compound	space group	system	theory	diffusion energy barrier [eV]
orthorhombic O<sub>3</sub>Sn	Cmcm	oxygen interstitial migration, path: the easiest	ML-r2SCAN on a learned potential's paths	1.1
orthorhombic Ga<sub>2</sub>GeO<sub>5</sub>	Pnnm	oxygen vacancy migration, ion charge: -2, path: the easiest	ML-HSE06 on a learned potential's paths	0.9
monoclinic thallium gallium sulfide (TlGa<sub>5</sub>S<sub>6</sub>)	P2<sub>1</sub>/m	sulfur interstitial migration, path: the easiest	ML-r2SCAN+rVV10 on a learned potential's paths	1.0
monoclinic titanium tantalum carbide (TiTa<sub>2</sub>C<sub>2</sub>)	C2/c	tantalum vacancy migration, path: the easiest	ML-r2SCAN on a learned potential's paths	3.7
monoclinic barium strontium oxide (Ba<sub>2</sub>SrO<sub>3</sub>)	C2/c	oxygen vacancy migration, ion charge: -2, path: the easiest	ML-HSE06 on a learned potential's paths	0.7
rhombohedral lanthanum hafnium selenide (LaHf<sub>4</sub>Se<sub>8</sub>)	R-3m	hafnium vacancy migration, path: the easiest	ML-r2SCAN+rVV10 on a learned potential's paths	1.7
ScTaCo2	P4/mmm	Co migration by the vacancy mechanism, path: the easiest	ML-r2SCAN on a learned potential's paths	1.9
cubic titanium carbide (TiC)	Fm-3m	carbon vacancy migration, path: the easiest	ML-r2SCAN on a learned potential's paths	4.4
tetragonal Li<sub>2</sub>O<sub>4</sub>SiSr	I-42m	oxygen vacancy migration, ion charge: -2, path: the easiest	ML-HSE06 on a learned potential's paths	0.8
triclinic HIO<sub>47</sub>Ru<sub>11</sub>	P1	hydrogen interstitial migration, ion charge: 2, path: the easiest	ML-r2SCAN on a learned potential's paths	0.9
monoclinic ordered Sc<sub>0.5</sub>Al<sub>0.5</sub>N	C2	aluminum vacancy migration, ion charge: 3, path: the easiest	ML-r2SCAN on a learned potential's paths	2.0
orthorhombic MgP<sub>2</sub>Si	Pna2<sub>1</sub>	magnesium vacancy migration, ion charge: 2, path: the easiest	ML-r2SCAN on a learned potential's paths	0.6
As6SbS4	Cmcm	S migration by the interstitial mechanism, path: the easiest	ML-r2SCAN on a learned potential's paths	0.6
orthorhombic ordered Ga<sub>0.5</sub>Al<sub>0.5</sub>N	Pmc2<sub>1</sub>	nitrogen interstitial migration, path: the easiest	ML-HSE06 on a learned potential's paths	1.6
monoclinic K<sub>2</sub>C<sub>2</sub>O<sub>4</sub>·H<sub>2</sub>O	C2/c	oxygen vacancy migration, ion charge: -2, path: the easiest	ML-HSE06 on a learned potential's paths	0.6
Pm3PPt3S3O19	R3m	Pm migration by the vacancy mechanism, charge: 3, path: the easiest	ML-HSE06 on a learned potential's paths	2.6
rhombohedral AgBiC<sub>2</sub>O<sub>6</sub>	R3m	silver vacancy migration, ion charge: 2, path: the easiest	ML-HSE06 on a learned potential's paths	0.5
monoclinic AgBi<sub>4</sub>FO<sub>6</sub>	C2	silver vacancy migration, ion charge: 1, path: the easiest	ML-r2SCAN on a learned potential's paths	0.8
tetragonal rubidium uranium oxide (Rb<sub>2</sub>UO<sub>4</sub>)	I4/mmm	rubidium vacancy migration, ion charge: 1, path: the easiest	ML-HSE06 on a learned potential's paths	0.9
triclinic Fr<sub>4</sub>O<sub>8</sub>P<sub>2</sub>Pd	P-1	oxygen vacancy migration, ion charge: -2, path: the easiest	ML-r2SCAN on a learned potential's paths	0.7
orthorhombic rhodium gold sulfide (RhAuS<sub>3</sub>)	Pbcm	rhodium vacancy migration, ion charge: 3, path: the easiest	ML-HSE06 on a learned potential's paths	2.3
aeschynite-type CaNb<sub>2</sub>O<sub>6</sub>	-	calcium interstitial migration, ion charge: 2, path: the easiest	ML-HSE06 on a learned potential's paths	3.4
hexagonal titanium nitride (TiN)	P-62m	nitrogen vacancy migration, path: the easiest	ML-r2SCAN on a learned potential's paths	3.6
orthorhombic lithium thallium selenide (LiTlSe)	Pnma	lithium vacancy migration, ion charge: 1, path: the easiest	ML-HSE06 on a learned potential's paths	0.4
orthorhombic Cu<sub>3</sub>N<sub>5</sub>O<sub>6</sub>	Cmc2<sub>1</sub>	copper vacancy migration, ion charge: 1, path: the easiest	ML-r2SCAN on a learned potential's paths	0.7
tetragonal lanthanum osmium silicide (LaOs<sub>2</sub>Si<sub>2</sub>)	I4/mmm	osmium interstitial migration, path: the easiest	ML-r2SCAN on a learned potential's paths	1.5
Be2Ge	Fm-3m	Be migration by the vacancy mechanism, charge: 2, path: the easiest	ML-HSE06 on a learned potential's paths	0.8
hexagonal tantalum gallium phosphide (Ta<sub>2</sub>GaP)	P6<sub>3</sub>/mmc	gallium interstitial migration, path: the easiest	ML-r2SCAN on a learned potential's paths	0.4
monoclinic Hg<sub>3</sub>O<sub>4</sub>S<sub>3</sub>	P2<sub>1</sub>/m	oxygen vacancy migration, ion charge: -2, path: the easiest	ML-HSE06 on a learned potential's paths	0.7
MgSc12O19	P63/mmc	O migration by the vacancy mechanism, charge: -2, path: the easiest	ML-r2SCAN on a learned potential's paths	1.0
chalcopyrite CdSb<sub>2</sub>Si	-	cadmium vacancy migration, ion charge: 2, path: the easiest	ML-r2SCAN+rVV10 on a learned potential's paths	0.9
rhombohedral CdIn<sub>26</sub>O<sub>30</sub>Pt<sub>3</sub>Sn	R3	cadmium vacancy migration, ion charge: 2, path: the easiest	ML-r2SCAN on a learned potential's paths	2.5